{"compound": "amorphous Ga52Si8Sb7Te33 (at.%)", "method": "ML-r2SCAN+rVV10", "remark": "a learned potential made the glass", "dens. [g/cm3]": 5.31}
{"compound": "amorphous Fe54Ni26Si20 (at.%)", "method": "ML-r²SCAN", "remark": "a learned potential made the glass", "dens. [g/cm3]": 7.33}